Formula; Space group; System; Theory; Defect formation energy [eV]
Zn3BeLa2As2O2; Cmcm; neutral vacancy on the beryllium sublattice (VBe), Be-rich chemical potentials; ML-r²SCAN; -0.03
Li4Zr3O8; P2/c; neutral Zr vacancy, Zr-rich; ML-r²SCAN; 14.41